Surrogate-model predictions

We ran ML-predicted HSE06 hybrid DFT on a niobium–indium defect pair (Nb_Ga–In_Ga) in zinc blende gallium(III) arsenide and found that its binding energy (positive if they attract) (Fermi level at the valence band's top) is 0 eV.
We ran surrogate HSE06 hybrid DFT on a carbon–tin defect pair (C_i–Sn_Hf) in baddeleyite-type hafnia and found that its binding energy (positive if they attract) (Sn_Hf(0) + C_i(0) → Sn_Hf–C_i(0)) is 0.42 eV.